La3LuO6 (R-3), point defect Vac_Lu, under the most favorable growth conditions for the defect by ML-r2SCAN with HSE06 band edges (remark: further charges may be stable) => formation energy for E_F in the middle of the band gap 1.70 eV
KTa0.75Sb0.25O3/K0.5Ag0.5TaO3 on SrTiO3(001) by an ML model of a dielectric-dependent hybrid with spin–orbit coupling (remark: this method failed a lab check) => valence-band edge of KTa0.75Sb0.25O3 above that of K0.5Ag0.5TaO3 -0.73 eV
Ga2BAsS2 (P3m1) by ML-r2SCAN+rVV10 => electron band mass 0.43 m_e
glassy Te0.55In0.45O1.775 by ML-r2SCAN+rVV10 (remark: a learned potential made the glass) => elastic modulus (E) 58 GPa